ML estimates for real and hypothetical materials.

[ML-HSE06+SOC] Al0.625Ga0.375As0.4375P0.5625/In0.375Ga0.625P on In0.6875Al0.3125P(001) (remark: this method failed a lab check): conduction band offset of In0.375Ga0.625P with respect to Al0.625Ga0.375As0.4375P0.5625 = 0.12 eV
[ML-HSE06+SOC] junction between AlP and Al0.6875Ga0.3125As0.75Sb0.25 (substrate: GaAs0.1875P0.8125(110)) (remark: this method failed a lab check): conduction band offset of Al0.6875Ga0.3125As0.75Sb0.25 with respect to AlP = 0.00 eV